## CaKSeI [R-3m]
ML-r2SCAN+rVV10 results
splitting of the top two valence bands: 0.001 eV

## AlCl3 [Cmcm], interstitial Ru
ML-r2SCAN with HSE06 band edges results
remark: further charges may be stable
(+/0) level's depth below the conduction band minimum: 3.43 eV

## triclinic BaNi2O3 [P1]
ML-r2SCAN+U results
66 component of the elastic stiffness tensor in Voigt notation: 36.4 GPa

## orthorhombic GdPtAl [Pnma]
ML-r²SCAN results
maximum magnetic moment on an individual atom: 7.2 Bohr magnetons

## monoclinic YPSe3S [C2/m]
ML-r2SCAN+rVV10 results
maximum phonon gap: 96 cm⁻¹

## monoclinic MnNbAl3 [P21/m]
ML-r²SCAN results
maximum Drude plasma frequency: 2.66 eV

## rhombohedral Cd2ScCr3Se8 [R-3m]
ML-r2SCAN shifted to the HSE06 gap results
α_dir(589 nm): 3.5 per μm

## triclinic (NH4)2O5 [P1]
ML-r2SCAN + spin-orbit coupling results
conduction-band spin splitting: 0.0 meV

## tetragonal Ta4SIn5 [P4/mmm]
ML-r²SCAN results
maximum Drude plasma frequency: 4.58 eV

## monoclinic BaMgNiF6 [C2/c]
ML-r2SCAN+U results
maximum phonon gap: 15 cm⁻¹

## tetragonal Ti4Nb3VRh2 [I4/mmm]
ML-r²SCAN results
magnetisation μ0M: 0.015 T

## tetragonal ordered Mg4.5Zn0.5Sb [P4/mmm]
ML-r²SCAN results
66 component of the elastic stiffness tensor in Voigt notation: 25.0 GPa

## V4Mo3O19 [P21/m]
ML-r²SCAN results
12 component of the elastic stiffness tensor in Voigt notation: 47 GPa

## monoclinic Ba5Sr4Ag5P [P21/m]
ML-r²SCAN results
optical absorption per unit volume of a small spherical particle in water between 700 and 1350 nm: 9.9 μm²/μm³

## rhombohedral Ti2W3Cr [R-3m]
ML-r²SCAN results
imaginary part of the interband dielectric function at 2 eV: 35.4

## Zn2Fe5AlB2 [P4/mbm]
ML-r²SCAN results
Fermi-level density of states: 0.465 per eV per atom